# Machine-learning estimates for materials that may not exist (not simulated directly)

Ca₃CuIn₃Sn₂ (P-62m, #189) by ML-DFT (r2SCAN) -> reflectivity at 450 nm 56.6 %
Ba₂FeGaC (P4/mmm, #123) by ML-DFT (r2SCAN) -> reflectivity at 450 nm 43.6 %
In₃SiO₆ (R-3, #148) by ML-DFT (r2SCAN) -> reflectivity at 450 nm 7.7 %
Mg₂Rh₂P (P4/mbm, #127) by ML-DFT (r2SCAN) -> reflectivity at 450 nm 44.8 %
AuSn₃Ga₂ (Immm, #71) by ML-DFT (r2SCAN) -> reflectivity at 450 nm 79.2 %
Sr₂NiAl₃ (P6₃/mmc, #194) by ML-DFT (r2SCAN) -> reflectivity at 450 nm 52.5 %
Hf₂O (P4₂/mnm, #136) by ML-DFT (r2SCAN) -> reflectivity at 450 nm 44.0 %
Ba₉Sr₂ZrGa₂Ru (Cm, #8) by ML-DFT (r2SCAN) -> reflectivity at 450 nm 46.9 %
TiVInC (P6₃mc, #186) by ML-DFT (r2SCAN) -> reflectivity at 450 nm 48.7 %
Y₄RhSe₃ (Fm-3m, #225) by ML-DFT (r2SCAN) -> reflectivity at 450 nm 32.7 %
CaPdZnRh₂ (P-3, #147) by ML-DFT (r2SCAN) -> reflectivity at 450 nm 55.8 %
Sc₄OCl₃ (Pm-3m, #221) by ML-DFT (r2SCAN) -> reflectivity at 450 nm 49.2 %
Ti₅B₄O (Immm, #71) by ML-DFT (r2SCAN) -> reflectivity at 450 nm 47.2 %
CaNbSn (P4/nmm, #129) by ML-DFT (r2SCAN) -> reflectivity at 450 nm 47.1 %
ScSiCo₄ (F-43m, #216) by ML-DFT (r2SCAN) -> reflectivity at 450 nm 56.8 %
ZrTaB₄ (P6/mmm, #191) by ML-DFT (r2SCAN) -> reflectivity at 450 nm 46.7 %